Surrogate-model predictions

SiC [P63mc], As_i, q = +2, 4H by surrogate HSE06 → energy barrier for diffusion (excluding formation) 2.41 eV
monoclinic HfO2, vacancy-mediated Cu_Hf (V_Hf partner) with charge -6 by surrogate r2SCAN → rate-limiting migration barrier 2.43 eV
TiO2 [P42/mnm], interstitially diffusing Ta in charge state +3, rutile by ML-predicted r2SCAN → rate-limiting migration barrier 1.74 eV